Crystal	Symmetry	Method	Hole effective mass [m_0]
TlIn2NpI6	R3	ML-r2SCAN+rVV10	6